Approximate values from a learned model for materials that may not exist (not simulated directly).

According to ML-r²SCAN, the Pd₂Ge/Si (111) metal-semiconductor junction has an interfacial energy σ of 0.3 J/m². At the ML-r2SCAN+rVV10 level, monolayer GeSe on Ru(11-20) shows an unrelaxed work of separation W_sep of 5.0 J/m². According to ML-r2SCAN+rVV10, a pair of Se_La and La_Se antisite defects in LaAgSeS [R3̄m, rhombohedral] (charge: 0) has a formation energy of a pair of neighbouring anti-site defects of 4.9 eV. At the ML-r²SCAN level, the (011) surface of Y₃CuB₈ [Pm, monoclinic] shows a surface energy per unit area of 1.9 J/m².